Surrogate-model predictions

ML-estimated HSE06 gives As on Al's site next to Cl on N's site in wurtzite AlN (remark: shallow levels aren't counted) a thermodynamic 0/-2 level above the valence band of 5.13 eV.
ML-estimated HSE06 gives Cl_O with a neighbouring V_O in charge state +1 in Y3Al5O12 (garnet) a migration energy of 3.73 eV.
ML-predicted r2SCAN gives the +4 state of Ta_int in La2O3 (hexagonal) a long-range migration barrier of 1.87 eV.
estimated HSE06 predicts that Sn on the In sublattice and an interstitial Cl atom side by side in bixbyite In2O3 has an association energy for Sn_In(+1) + Cl_i(+1) → Sn_In–Cl_i(+2) of -0.45 eV.
surrogate HSE06 gives Cr in interstitial configuration in charge state +2 in YF3 (orthorhombic) a rate-limiting migration barrier of 1.56 eV.
ML-estimated HSE06 gives a Li atom occupying a Ga site beside As substituting for Ga in β-Ga2O3 a stabilization energy of the pair in As_Ga(+2) + Li_Ga(-1) → As_Ga–Li_Ga(+1) of 1.3 eV.
surrogate HSE06 gives a complex of a N atom occupying an O site and a Zn_Ge substitution in rutile GeO2 (space group P42/mnm) a fixed-charge binding energy (q = +3) of 3.57 eV.
surrogate HSE06 predicts that the I_C substitutional defect directly beside the Si-on-C substitution in 4H-SiC (remark: shallow levels aren't counted) has a transition level above valence band (+1/0) of 2.77 eV.
surrogate HSE06 predicts that Mg substituting for Si paired with Sc in place of one Si atom in Si2N2O (space group Cmc21) (remark: shallow levels aren't counted) has a ε(-2/-3) referenced to the valence band edge of 3.22 eV.
estimated r2SCAN predicts that Br_i in charge state +3 in MgO (space group Fm-3m) (rock-salt) has a kinetic barrier to long-range diffusion of 2.08 eV.
ML-predicted HSE06 predicts that the P_Si-Pd_Si pair in SiGe, ordered as zinc blende (the real alloy is random) has a reaction energy gain for P_Si(+1) + Pd_Si(-1) → P_Si–Pd_Si(0) of 0.37 eV.
ML-predicted r2SCAN predicts that the interstitial Ti atom carrying total charge +1 in ZnSe (zinc-blende) has an activation energy for migration of 1.34 eV.
surrogate HSE06 predicts that the Mo_Si substitutional defect immediately neighbouring a vacant Si site in ZrSiO4 (space group I41/amd) has a binding energy in the neutral charge state of 3.27 eV.
ML-predicted HSE06 predicts that F substituting for O paired with substitutional Fe on the Hf sublattice in monoclinic HfO2 (space group P21/c) has a binding energy (positive if they attract) (F_O(+1) + Fe_Hf(+1) → F_O–Fe_Hf(+2)) of -0.17 eV.
ML-predicted HSE06 predicts that O replacing a Hf atom next to substitutional Ta on the Hf sublattice in HfSiO4 (space group I41/amd) has a binding energy (positive if they attract) (between neutral defects) of 2.21 eV.
ML-estimated HSE06 gives a nearest-neighbor pair of Zr at a Hf site and Ag substituting for Zr in Hf0.5Zr0.5O2 in hafnia's polar orthorhombic form, with Hf and Zr in alternate (001) planes a neutral-state association energy of 0.18 eV.
ML-predicted HSE06 predicts that Ru on interstitial sites with charge 0 in rhombohedral LiTaO3 has a kinetic barrier to long-range diffusion of 1.51 eV.
surrogate r2SCAN predicts that the interstitial Al atom [+1] in ZnO (space group P63mc) (wurtzite) has a migration barrier of 1.1 eV.
ML-r2SCAN predicts that migration of interstitial Ru in BAs (space group F-43m) (zinc-blende, charge +1) has a kinetic barrier to long-range diffusion of 1.91 eV.
ML-predicted HSE06 gives the interstitial Ti atom with charge +1 in C (diamond-cubic) a diffusion barrier of 1.98 eV.
ML-estimated HSE06 gives the V_N-F_i complex in hexagonal BN (remark: shallow levels aren't counted) a thermodynamic +1/0 level above the valence band of 0.51 eV.
surrogate r2SCAN predicts that interstitial W in charge state +3 in ZrO2 (space group P21/c) (monoclinic) has a migration enthalpy of 2.6 eV.
ML-HSE06 gives the La_Al-Mo_Al pair in α-Al2O3 (space group R-3c) (remark: shallow levels aren't counted) a ε(+3/+2) above the valence band maximum of 1.72 eV.
ML-estimated r2SCAN predicts that interstitial Ag atoms in the +2 charge state in β-Si3N4 has a kinetic barrier to long-range diffusion of 0.14 eV.